Estimates for ideal, clean interfaces

compound & functional & remark & work of separation W$_{sep}$ [J/m²] \\
\hline
Pmmn TaNi3(001) on Pm-3n Mo3Ga(110) & ML-r2SCAN+rVV10 & - & 4.5 \\
P4$_{2}$/mnm MoO$_{2}$ (100)/Pm$\bar{3}$m HoTl (110) stack & ML-r2SCAN+rVV10 & - & 2.5 \\
Pm-3m TbMg(110) on P4/nmm InBi(001) & ML-r2SCAN+rVV10 & - & 1.6 \\
P6$_{3}$/mmc Mg (0001)/P6/mmm YCu$_{5}$ (0001) stack & ML-r2SCAN+rVV10 & - & 2.2 \\
P-6m2 WN(0001) on P-6m2 WC(11-20) & ML-r2SCAN+rVV10 & - & 6.9 \\
P6$_{3}$/mmc Re (10$\bar{1}$1)/I4/mcm Ta$_{5}$Ge$_{3}$ (110) stack & ML-r2SCAN+rVV10 & - & 5.6 \\
P63/mcm Ti5Si3(10-10) on Fm-3m Au(111) & ML-r2SCAN+rVV10 & - & 3.7 \\
R$\bar{3}$m RbTbS$_{2}$ (10$\bar{1}$4)/P6$_{3}$/mmc SrIn$_{2}$P$_{2}$ (10$\bar{1}$0) stack & ML-r2SCAN+rVV10 & - & 0.6 \\
Ce (111) bonded to rutile-structured SiO$_{2}$ (110) & ML-r2SCAN+rVV10 & this method failed a lab check: a work of adhesion's change between two substrates & 1.9 \\
P4/mmm K$_{2}$PdCl$_{4}$ (100)/F$\bar{4}$3m GaP (111)B stack & ML-r2SCAN+rVV10 & - & 0.3 \\
Os(0001) on Ni2Si(100) (Co2Si structure) & ML-r2SCAN+rVV10 & this method has passed no lab check, and failed one on pairs that react & 4.4 \\
Pm$\bar{3}$m Ni$_{3}$Ge (100)/Pm$\bar{3}$m HfRu (110) stack & ML-r2SCAN+rVV10 & - & 5 \\
Ccce AuSn$_{4}$ (001)/P4/mmm FeNi (101) stack & ML-r2SCAN+rVV10 & - & 2.4 \\
Fm$\bar{3}$m DyH$_{2}$ (111)/Pnma SrH$_{2}$ (001) stack & ML-r2SCAN+rVV10 & this method failed a lab check: work of separation & 1.1 \\
I4/mcm Hf$_{2}$Si (001)/P6$_{3}$/mmc MoS$_{2}$ (0001) stack & ML-r2SCAN+rVV10 & this method failed a lab check: work of separation & 2.1 \\
P63/mmc Tc(10-10) on Pbcn W2C(010) & ML-r2SCAN+rVV10 & - & 5.4 \\
Fm$\bar{3}$m HoTe (100)/Pbcn V$_{2}$C (110) stack & ML-r2SCAN+rVV10 & - & 2.5 \\
I4/m Nb$_{5}$Se$_{4}$ (110)/Fm$\bar{3}$m Na$_{2}$Te (110) stack & ML-r2SCAN+rVV10 & this method failed a lab check: work of separation & 0.7 \\
P6$_{3}$mc InN (11$\bar{2}$0)/Pa$\bar{3}$ PtAs$_{2}$ (100) stack & ML-r2SCAN+rVV10 & - & 2.6 \\
R$\bar{3}$c Ti$_{2}$O$_{3}$ (0001)/I$\bar{4}$2d CuPN$_{2}$ (100) stack & ML-r2SCAN+rVV10 & this method failed a lab check: work of separation & 3.4 \\
Fm$\bar{3}$m Au (110)/Pm$\bar{3}$n W (110) stack & ML-r2SCAN+rVV10 & - & 4.1 \\
P$\bar{3}$1c Ti$_{3}$O (10$\bar{1}$0)/I4/mcm V$_{5}$Si$_{3}$ (101) stack & ML-r2SCAN+rVV10 & - & 4.3 \\
Pnma BaCO$_{3}$ (001)/Pnnm OsAs$_{2}$ (010) stack & ML-r2SCAN+rVV10 & - & 0.3 \\
P6$_{3}$/mmc InGaO$_{3}$ (0001)/R3m MoS$_{2}$ (0001) stack & ML-r2SCAN+rVV10 & - & 0.3 \\